At the ML model of a learned potential level, non-crystalline 67.5SiO₂–26.5Al₂O₃–6Y₂O₃ (mol%) shows a density of 2.69 g/cc.
According to an ML model of a learned potential, non-crystalline As₁₉Ge₁₇S₆₄ has a density of 2.65 g/cc.
According to an ML model of a learned potential, non-crystalline As₂₁Ga₇S₅Se₆₇ has a density of 4.20 g/cc.
At the ML model of a learned potential level, non-crystalline Si₀.₄₇La₀.₄₁Y₀.₁₂O₁.₅₈₃N₀.₁₀₁ shows a density of 4.60 g/cc.